formula, symmetry, case, method, result
Sr3Se2S, I4/mmm, -, ML-r2SCAN+rVV10, mean sound speed 3.06 km/s
Ca2Cu3SnIr2Pt2, Fm-3m, -, ML-r2SCAN, density 11.6 g/cm³
Mn3Co3B8, Pmm2, -, ML-r2SCAN, resistivity times mean free path along worst axis 30.7 ×10⁻¹⁶ Ω m²
In8HfSc2, C2/m, -, ML-r2SCAN, permittivity at 633 nm (ε2) 28.7
SnSrLi, P-6m2, -, ML-r2SCAN, states at the Fermi level 0.409 per eV per atom
Sn3P4, P-43m, at T = 300 K, ML-r2SCAN, heat capacity weighted anharmonic linewidth percent of frequency 0.47
Na2CaTa2O7, C2/m, -, ML-r2SCAN+rVV10 shifted to the HSE06 gap, refractive index at long wavelengths 1.93
Sr3N2, R-3c, -, ML-r2SCAN, hole polaron mass 3.8 m_e